To the reader: each result here is what a machine-learned model estimates the named functional would give, not a calculation or measurement. Some random noise has been added.

Note on one Ti atom in an interstitial position with the vanadium interstitial as its nearest neighbour in germanium: pair stabilization energy (energy saved by combining two neutral defects into a neutral complex) with estimated HSE06 is 1.68 eV.
The defect-defect binding energy for Ge with O at a site normally held by Ge sitting right next to the Cl interstitial (remark: all defects neutral), according to estimated HSE06, is 2.42 eV.
The incremental binding energy (separate cluster and interstitial minus the combined complex, all neutral) obtained with estimated HSE06 for an extra Ta atom between lattice sites added to a dopant-vacancy complex of composition S2V in Si (Fd-3m) is 2.52 eV.
[estimated r2SCAN] The energy of segregation (dopant at the optimal interface site minus dopant in the semiconductor) for an extra H atom between lattice sites where SrSi meets SiGe(110) (remark: an idealized interface) is about -1.20 eV.
[estimated HSE06] The complex binding energy (sum of the two neutral formation energies minus that of the neutral pair) for a substitutional Pd atom adjacent to an interstitial B atom in Ge (Fd-3m) is 2.8 eV.
Estimated HSE06 | Au substituting for Zn directly beside the Au_i defect in wurtzite ZnO | neutral complex binding energy | about 2.6 eV
Estimated HSE06 puts the pairwise binding energy for Sn on the Si sublattice in the first coordination shell of a vacant Si site in SiGe, ordered as zinc blende (the real alloy is random) (remark: all defects neutral) at about 0.6 eV.
Within the estimated HSE06 approximation, the complex binding energy (sum of the two neutral formation energies minus that of the neutral pair) for Sb at a site normally held by Te adjacent to a single Fe atom replacing Zn in zinc-blende ZnTe takes the value about 1.9 eV.
The estimated HSE06 number for the pair binding energy of a single W interstitial directly beside a single vanadium atom replacing Si in silicon (remark: all defects neutral) is 1.8 eV.
Modelling an interstitial Li atom at the Ir2Si/SiGe(001) interface (remark: an idealized interface) with estimated r2SCAN, one finds that the dopant segregation energy (best interface site relative to the semiconductor interior, negative if the interface is preferred) is about -0.3 eV.
